Machine-learning estimates, not calculations

Immm Ti3B4(001) on top of Pnma LaFeO3(100) was studied in surrogate r2SCAN+rVV10 (remark: this method failed a lab check: work of separation), where its work per unit area to separate the interface into two free surfaces equals 2.79 J/m^2. I4/mcm Ta2B(001) on top of P-42m AgIn5Se8(001) was studied in surrogate r2SCAN+rVV10 (remark: this method failed a lab check: work of separation), where its work per unit area to separate the interface into two free surfaces equals 2.87 J/m^2. Within surrogate r2SCAN+rVV10, I41/amd Sn(110) on top of P-3m1 Ho2O2Se(0001) (remark: this method failed a lab check: work of separation) is found to have a work per unit area to separate the interface into two free surfaces of 0.61 J/m^2. Within surrogate r2SCAN+rVV10, F-43m NbRuSb(110) on Fm-3m KCl(100) is found to have a work per unit area to separate the interface into two free surfaces of 0.52 J/m^2. I4/mcm Ta2Si(112) on top of I41/a BaAu2O4(110) was studied in surrogate r2SCAN+rVV10 (remark: this method failed a lab check: work of separation), where its work per unit area to separate the interface into two free surfaces equals 4.48 J/m^2. Within surrogate r2SCAN+rVV10, the Be(0001)/MgTiO3(0001) interface (remark: this method failed a lab check: a work of adhesion's change between two substrates) is found to have a reversible work per unit area to separate the interface into two free surfaces of 0.59 J/m^2. Pnma TiB(001) on top of Pna21 ZnCl2(010) was studied in surrogate r2SCAN+rVV10 (remark: this method failed a lab check: work of separation), where its work per unit area to separate the interface into two free surfaces equals 2.13 J/m^2. Within surrogate r2SCAN+rVV10, C2/m Nb2Se(001) on top of P3221 CaIr2P2(10-10) (remark: this method failed a lab check: work of separation) is found to have a work per unit area to separate the interface into two free surfaces of 1.56 J/m^2. P-43m Cu3VSe4(110) on Pnma NdGaO3(001) was studied in surrogate r2SCAN+rVV10, where its work per unit area to separate the interface into two free surfaces equals 1 J/m^2. Pnma Ni3B(010) on Fddd Ag2SO4(001) was studied in surrogate r2SCAN+rVV10 (remark: this method failed a lab check: work of separation), where its work per unit area to separate the interface into two free surfaces equals 1.99 J/m^2. Immm LiC(011) on top of Fm-3m RbF(100) was studied in surrogate r2SCAN+rVV10, where its work per unit area to separate the interface into two free surfaces equals 0.33 J/m^2. Within surrogate r2SCAN+rVV10, R-3m Bi3Se4(0001) on top of Fm-3m ThGe(100) is found to have a work per unit area to separate the interface into two free surfaces of 1.12 J/m^2. I4/mmm Sr2ZnN2(001) on top of P-421m BaTe3(001) was studied in surrogate r2SCAN+rVV10, where its work per unit area to separate the interface into two free surfaces equals 0.73 J/m^2. P-4m2 AlGaAs2(001) [zincblende (100)] on top of P4/nmm LaCuOS(102) was studied in surrogate r2SCAN+rVV10, where its work per unit area to separate the interface into two free surfaces equals 0.93 J/m^2. Within surrogate r2SCAN+rVV10, Fm-3m Ni(111) on top of Fddd TiGe2(111) is found to have a work per unit area to separate the interface into two free surfaces of 3 J/m^2. F-43m ScNiSb(110) on I-42d ZnSnAs2(110) was studied in surrogate r2SCAN+rVV10, where its work per unit area to separate the interface into two free surfaces equals 2.1 J/m^2. Within surrogate r2SCAN+rVV10, P4/nmm LaOF(101) on top of Fm-3m GeTe(111) is found to have a work per unit area to separate the interface into two free surfaces of 0.6 J/m^2. F-43m ZrCoBi(100) on top of I41/amd NbBO4(110) was studied in surrogate r2SCAN+rVV10, where its work per unit area to separate the interface into two free surfaces equals 1.8 J/m^2. Within surrogate r2SCAN+rVV10, Im-3m V(110) on top of P63/mmc Co(0001) is found to have a work per unit area to separate the interface into two free surfaces of 5.31 J/m^2. Within surrogate r2SCAN+rVV10, I4/mmm ZrH2(101) on top of P21/c Ca3WO6(001) (remark: this method failed a lab check: work of separation) is found to have a work per unit area to separate the interface into two free surfaces of 1.56 J/m^2. Within surrogate r2SCAN+rVV10, Pm-3n Nb3Te(110) on top of P6/mmm ScB2(11-20) is found to have a work per unit area to separate the interface into two free surfaces of 4.44 J/m^2. Within surrogate r2SCAN+rVV10, Pm-3m LaPb3(100) on top of P63/mmc V2AlC(0001) is found to have a work per unit area to separate the interface into two free surfaces of 2.91 J/m^2. I4/mcm Mo2B(001) on top of Cmcm ScGe(111) was studied in surrogate r2SCAN+rVV10, where its work per unit area to separate the interface into two free surfaces equals 3.48 J/m^2. Fm-3m Cu(110) on top of Fm-3m LiI(111) was studied in surrogate r2SCAN+rVV10 (remark: this method failed a lab check: work of separation), where its work per unit area to separate the interface into two free surfaces equals 0.83 J/m^2.